compound  functional  remark  total dielectric constant (electronic + ionic)
amorphous Zr0.49Hf0.43Ge0.08ON0.667  ML-DFT-r2SCAN  a learned potential made the glass  25.2
amorphous 48.8HfO2·22Y2O3·29.3TiO2  ML-DFT-r2SCAN  a learned potential made the glass  21.1
amorphous 57B2O3·23In2O3·20Li2O  ML-DFT-r2SCAN  a learned potential made the glass  7.7
amorphous 62.1Ta2O5·32Al2O3·5.8TeO2  ML-DFT-r2SCAN  a learned potential made the glass  13.8
amorphous Mg40Si35Al14Y11 oxynitride with 44% N  ML-DFT-r2SCAN  a learned potential made the glass  10.7
amorphous 57.3SnO2·15.9In2O3·11.5Sc2O3·15.3SiO2  ML-DFT-r2SCAN  a learned potential made the glass  14.3
amorphous 30Ta2O5·23.8Nb2O5·30.8BaO·15.4ZrO2  ML-DFT-r2SCAN  a learned potential made the glass  18.4
amorphous Mo77K12Mg11 oxide  ML-DFT-r2SCAN  a learned potential made the glass  11.2